Machine-learning estimates, not calculations

## HfO2 (Pca21), Cd on the Hf site next to Te on the O site
ML-estimated HSE06 results
E_B (neutral): 3.5 eV

## 4H-SiC (P63mc), Cu atom at an interstitial site beside a C_i interstitial
surrogate HSE06 results
stabilization energy of the pair in C_i(-1) + Cu_i(+1) → C_i–Cu_i(0): 1.9 eV

## alpha-Al2O3, Ta on the Al site beside Ga in place of one O atom
surrogate HSE06 results
association energy for Ga_O(+3) + Ta_Al(+2) → Ga_O–Ta_Al(+5): -1.46 eV

## bulk 2H-MoS2, Ge on Mo's site next to interstitial C
ML-estimated HSE06 results
fixed-charge binding energy for Ge_Mo(-2) + C_i(+1) → Ge_Mo–C_i(-1): 1.84 eV

## wurtzite AlN, complex of O in place of one N atom and Zr replacing an Al atom
surrogate HSE06 results
binding energy of the pair in charge state 0: 1.37 eV

## Hf0.5Zr0.5O2 in hafnia's polar orthorhombic form, with Hf and Zr in alternate (001) planes, Ca_Hf-Sr_Hf pair
estimated HSE06 results
binding energy (positive if they attract) (Ca_Hf(0) + Sr_Hf(0) → Ca_Hf–Sr_Hf(0)): 0.83 eV

## monoclinic ZrO2, vacant O site beside an O vacancy
surrogate HSE06 results
energy lowering upon pairing, v_O(+2) + v_O(+2) → v_O–v_O(+4): -0.45 eV

## sphalerite ZnSe, As on Se's site next to Nb on Zn's site
estimated HSE06 results
binding energy when E_F lies at the valence band's top: 0.21 eV

## bulk 2H-WS2, Ga_W-In_W pair
ML-HSE06 results
energy lowering upon pairing, Ga_W(0) + In_W(-1) → Ga_W–In_W(-1): 0.27 eV

## c-BN, C_B-Ti_B pair
ML-HSE06 results
binding energy for all-neutral constituents: 1.47 eV

## wurtzite GaN (P63mc), F at a N site paired with a Li interstitial
surrogate HSE06 results
binding energy when E_F lies at the conduction band's bottom: 0.44 eV

## beta-Ga2O3 (C2/m), complex of a vacancy on the oxygen site and an extra, interstitial cobalt atom
ML-predicted HSE06 results
pair binding energy for a Fermi level at the host's own trapped hole's level: -1.26 eV

## argutite (GeO2), Al on Ge's site next to Sr on Ge's site
ML-HSE06 results
binding energy for Al_Ge(0) + Sr_Ge(+1) → Al_Ge–Sr_Ge(+1): 1.22 eV

## wurtzite ZnO, single Cr interstitial with In at a site normally held by Zn as its nearest neighbour
estimated HSE06 results
binding energy (positive if they attract) (In_Zn(+1) + Cr_i(+2) → In_Zn–Cr_i(+3)): -1.09 eV

## cubic InP (F-43m), nearest-neighbor pair of a Ni_i interstitial and W at an In site
surrogate HSE06 results
binding energy associated with W_In(+2) + Ni_i(0) → W_In–Ni_i(+2): 0.17 eV

## diamond, Cl_i-N_i complex
surrogate HSE06 results
reaction energy gain for Cl_i(0) + N_i(-1) → Cl_i–N_i(-1): 2.69 eV